- Al6Ni4O12S [I-43m]: ML-r2SCAN meta-GGA maximum thickness-mode electromechanical coupling coefficient k_t² 0.38 %
- MgCaCO4 [P4122]: ML-r2SCAN meta-GGA maximum thickness-mode electromechanical coupling coefficient k_t² 0.08 %
- Ba2YInS5 [Cmc21]: ML-r²SCAN+rVV10 and r²SCAN maximum thickness-mode electromechanical coupling coefficient k_t² 0.73 %
- Zn8Te7S [F-43m]: ML-r2SCAN meta-GGA maximum thickness-mode electromechanical coupling coefficient k_t² 0.00 %